amorphous Nb78Ti13Ta9 oxide; ML-r2SCAN (remark: a learned potential made the glass); static dielectric constant 24.7